{"formula": "amorphous As18Sn12Se70", "xc": "ML-r2SCAN+rVV10", "remark": "a learned potential made the glass", "density [g/cm³]": 4.6}